Crystal  Symmetry  Case  Theory  Result
NaLiRuO3  C2/m  (11-2) facet  ML-RPBE  OOH adsorption energy (RPBE) 3.35 eV
YMnCo2B2  P6/mmm  (10-11) facet  an ML model of the study of adsorption in HSE06 (starting from r2SCAN's structures)  adsorption energy E_ads of N at the HSE06 level -1.51 eV
CrPd12Pt2Au9  C222  (112) facet  an ML model of the study of adsorption in HSE06 (starting from r2SCAN's structures)  adsorption energy E_ads of H at the HSE06 level -0.70 eV
Be3As2  P-4m2  (001) surface  an ML model of the study of adsorption in HSE06 (starting from r2SCAN's structures)  adsorption energy E_ads of S at the HSE06 level -0.20 eV
Cs2SrPu3O12  P-1  (111) facet  ML-RPBE  chlorine adsorption energy calculated with the RPBE functional 0.46 eV
CaCu3Sb2  P6/mmm  (11-20) surface  ML-RPBE  nitrogen adsorption energy calculated with the RPBE functional 0.99 eV
ScMn6ThS8  Pm-3  (211) facet  ML-RPBE  CH3 adsorption energy (RPBE) 0.41 eV
Sr8SnSb4  R-3m  (11-26) facet  an ML model of the study of adsorption in HSE06+D4 (starting from r2SCAN+rVV10's structures)  ΔE_ads(CO) at the HSE06-D4 level -1.01 eV
Th3ZrNb2N3  I4/mmm  (103) facet  ML-r2SCAN  energy of hydrogen adsorption with the regularized-restored SCAN (r²SCAN) functional -1.10 eV
AuCu2S2  P-3m1  (10-11) facet  ML-RPBE  chlorine adsorption energy calculated with the RPBE functional 0.22 eV
CaNi2P2  I4/mmm  (101) facet  ML-RPBE  hydrogen adsorption energy calculated with the RPBE functional -0.11 eV
Lu6Al2C  Fm-3m  (111) facet  ML-RPBE  CO adsorption energy (RPBE) -2.29 eV